InTiO4 (space group C2/m); ML-r2SCAN+U; mh: 3 mₑ
C4H10ZnIN2 (space group C2/m); ML-r2SCAN+rVV10; mh: 3.1 mₑ
Cd2Cr2EuCsO10 (space group P-1); ML-r²SCAN; mh: 11 mₑ
CuAs3(PO4)6 (space group R3); ML-r²SCAN; mh: 14 mₑ
NiTaO4 (space group P21/c); ML-r2SCAN+U; mh: 2.2 mₑ
GaNpRbKBr6 (space group P21/c); ML-r2SCAN+U+rVV10; mh: 13 mₑ
C2H9NO6P2 (space group P-1); ML-r2SCAN+rVV10; mh: 14 mₑ
AlAg2KO3 (space group Pmmn); ML-r²SCAN; mh: 1.5 mₑ
Rb2Li2GeS4 (space group C2/c); ML-r2SCAN+rVV10; mh: 1.9 mₑ
CuCd2GaS4 (space group P2); ML-r²SCAN; mh: 1.4 mₑ
GaInZnTeS3 (space group R3); ML-r2SCAN+rVV10; mh: 1.0 mₑ
PbAlCaCsBr8 (space group C2/m); ML-r2SCAN+rVV10; mh: 5 mₑ
Na4PbF6 (space group R-3c); ML-r²SCAN; mh: 4 mₑ
ReBrI3 (space group C2/m); ML-r2SCAN+rVV10; mh: 2.7 mₑ
Fe2MnO5 (space group Cmcm); ML-r2SCAN+U; mh: 2.2 mₑ
C3H2N6O2 (space group P212121); ML-r2SCAN+rVV10; mh: 11 mₑ
C18H10Cl2N4O4 (space group P-1); ML-r2SCAN+rVV10; mh: 6 mₑ
Ba2SbO2SF (space group P21/m); ML-r2SCAN+rVV10; mh: 1.9 mₑ
NaCaLuH6 (space group P-6); ML-r²SCAN; mh: 1.8 mₑ
CaU2Tl2GeCl12 (space group Pmma); ML-r2SCAN+U+rVV10; mh: 18 mₑ
YNiKCl6 (space group P312); ML-r2SCAN+U+rVV10; mh: 8 mₑ
NaRb3Se2 (space group Ibam); ML-r2SCAN+rVV10; mh: 4 mₑ
ZnLiSbO4 (space group R3); ML-r²SCAN; mh: 7 mₑ
SnMn2LaO6 (space group P1); ML-r2SCAN+U; mh: 2.2 mₑ
KHICl (space group Pm); ML-r2SCAN+rVV10; mh: 1.6 mₑ
FeTi4O20P4 (space group P21/c); ML-r2SCAN+U; mh: 30 mₑ
CdMgI4 (space group Pna21); ML-r²SCAN; mh: 2.3 mₑ
Tl2CdH12Pt2 (space group P1); ML-r²SCAN; mh: 0.7 mₑ
Nb3Se5Cl7 (space group P21/m); ML-r2SCAN+rVV10; mh: 3.2 mₑ
Pb7TeO13 (space group R3m); an ML model of a calculation of effective masses (r2SCAN on HSE06's structure, without spin-orbit coupling); avg. mh*: 4 mₑ
Tl3Li3Si4As2Se14 (space group P4/nmm); ML-r2SCAN+rVV10, averaged at 300 K; avg. mh*: 1.3 mₑ
Cs4Al3SbPb4I24 (space group P41); ML-r2SCAN+rVV10; mh: 3 mₑ